Estimated by a model fitted to DFT

Calculations on Ta substituting for Hf next to a Li atom at an interstitial site in monoclinic HfO2 with ML-estimated HSE06 yield an energy lowering upon pairing, Ta_Hf(+1) + Li_i(+1) → Ta_Hf–Li_i(+2) of -0.13 eV.